Compound; Space group; Functional; Static ε_r
Tb2GeB2O8; Pbcn; ML-HSE; 10.9
FeAsTe; P21/c; ML-r²SCAN; 32.7
thulium tantalate (TmTaO4); Pnna; ML-r²SCAN; 22.0
Mg2Ru2O7; Ima2; ML-r2SCAN, with HSE06's ε∞; 39.7
SnTa4Nb4O21; P2/c; ML-r²SCAN; 52.0
KClO4; I41/a; ML-r²SCAN; 5.09
Ba3GdRhO6; R-3c; ML-r2SCAN and HSE06; 15.0
Ca3Mg2Cu2P4; P-3m1; ML-r2SCANh; 15.1